# Properties predicted by machine learning for materials that may not exist

Crystal; Space group; Functional; Remark; Result
hexagonal Ca₂RhIn₃; P6₃/mmc, #194; ML-r2SCAN; -; heat of formation -0.59 eV per atom
Ni(111) on a Pd₂Si(101̄1) substrate; -; ML-r2SCAN+rVV10; this method failed a lab check; work of interfacial separation per unit area 3.19 J/m^2